Crystal  Method  Remark  Threshold shift [V]
a-SiO₂/a-HfO₂ interface with La–Ti oxide interlayer (cation ratio 50:50)  ML-r2SCAN  a learned potential made the glass; this method failed a lab check; the HfO2 is largely crystalline  -0.355
amorphous SiO₂/HfO₂ interface with 3.6×10¹⁴ boron atoms per cm² added as an oxide layer  ML-r2SCAN  a learned potential made the glass; this method failed a lab check; the HfO2 is largely crystalline  -0.140